# A fitted model's guesses for known or invented materials

We ran ML-r2SCAN on the (021) face of Mn2AuSe2SN12 [C2/c] (from the bulk band edges) and found that its E_vac − E_VBM is 5.59 eV.